Surrogate-model predictions

Compound & Case & Theory & Remark & Acceptor level (0/-1) below E$_c$ [eV] \\
\hline
h-boron nitride & Y-on-B substitution complexed with a Mg-on-B substitution & ML-estimated HSE06 & shallow levels aren't counted & 3.01 \\